- Cs2CdBrCl3 [No. 71]: ML-r2SCAN+rVV10 average electron effective mass 0.5 m₀
- MgNiPtO4 [No. 74]: ML-r2SCAN+U average electron effective mass 0.7 m₀
- Sr5Zn2O7 [No. 166]: ML-HSE06 with spin-orbit coupling where it matters, over all directions average electron effective mass 0.4 m₀
- TiMo2SO7 [No. 2]: ML-r2SCAN, without spin-orbit coupling, over all directions average electron effective mass 3 m₀